| Formula | Symmetry | System | Theory | Wigner coherence term as a percentage of total κ_L |
|---|---|---|---|---|
| PdGeSe3 | C2/m | at 300 K | ML-r²SCAN+rVV10 | 0.9 |
| Cs2B12H12 | Fm-3 | at 300 K | ML-r2SCAN meta-GGA | 22.0 |